1. LaAsO3 (R-3m), Ru_i: an ML model of the study of a defect (r2SCAN, against HSE06's band edges) (remark: further charges may be stable) defect formation energy at mid-gap under the most favorable growth conditions 4.2 eV